amorphous titanium zirconium oxide (Zr/(Ti+Zr) = 0.21)
functional: ML-r2SCAN with HSE06's shift
remark: a learned potential made the glass; this method failed a lab check
predicted Tauc gap: 4.07 eV